Learned estimates of DFT results for real and hypothetical materials (not calculations):

[ML-HSE06 with spin-orbit coupling where it matters, over all directions] MnGa7(BF4)8 (P1): CBM effective mass = 9.2 m0
[ML-DFT-HSE06] Ra2ThPbO6 (C2/m, no. 12): predicted electronic band gap = 3.47 eV